Estimates, from a fitted model

# ML-estimated static dielectric constant
AgBiMoTeS8 is 20.7
niobium magnesium cadmium oxide (Nb2Mg3CdO9) is 16.2
CaGe(BO3)2 is 8.9
O18Si3Sr4Ta2Zn3 is 14.2
barium manganese ruthenium oxide (Ba2MnRu2O7) (P-42_1m, no. 113) is 19.5
calcium gallium iron oxide (CaGaFeO4) is 13.4
BaMo0.1Si0.9O3 is 9.9
erbium iridium osmium oxide (Er2Ir0.8Os1.2O7) is 16.4
holmium zinc oxide (HoZn2O5) is 11.6
Lu0.8Dy0.2OI is 11.9
bismuth titanium tantalum oxide (BiTiTaO6) is 106
Si0.026Ge0.8694N0.0966Sn0.008 is 18.5
SrYb2Ni2PdO8 is 15.8
cadmium manganese oxide (CdMnO3) is 20.4
Bi12WBr6O18 is 36.0
lanthanum cadmium tin oxide (La2CdSnO6) is 19.3